{"compound": "Ca6Al6Sn4Ge2Te3", "space_group": "C2/c", "method": "ML-r2SCAN meta-GGA", "r2SCAN electronic dielectric constant": 13}
{"compound": "V3Mn2Ni", "space_group": "P4/mmm", "system": "(111) surface", "method": "ML-r2SCAN meta-GGA", "work function φ [eV]": 4.1}
{"compound": "AgTaO3/SrZrO3 interface, coherently strained to (001)-oriented AgNbO3", "method": "an ML model of a dielectric-dependent hybrid + SOC", "remark": "this method failed a lab check", "hole barrier from AgTaO3 into SrZrO3 [eV]": 1.0}
{"compound": "ZnBeSe2", "space_group": "I-42d, no. 122", "method": "ML-r2SCAN meta-GGA", "electron effective mass [m₀]": 0.3}